ML estimates for real and hypothetical materials (not first-principles results)

[ML-r2SCAN+rVV10] IrO2(110)–1L-arsenene interface: unrelaxed work of separation = 2.10 J/m²
[ML-r2SCAN+rVV10] Td-WTe2–1L-Bi2Te3 interface: unrelaxed work of separation = 0.25 J/m²
[ML-r2SCAN+rVV10] Ca2N–1L-WSi2N4 interface: unrelaxed work of separation = 0.77 J/m²
[ML-r2SCAN+rVV10] Al(110)–1L-SnS interface: unrelaxed work of separation = 0.94 J/m²
[ML-r2SCAN+rVV10] monolayer TiS3 on IrTe2: unrelaxed work of separation = 0.33 J/m²
[ML-r2SCAN+rVV10] NiAl(110)–1L-GeSe interface: unrelaxed work of separation = 1.50 J/m²
[ML-r2SCAN+rVV10] monolayer GeS on Fe(110): unrelaxed work of separation = 3.27 J/m²
[ML-r2SCAN+rVV10] monolayer WS2 on AuIn2(111): unrelaxed work of separation = 0.40 J/m²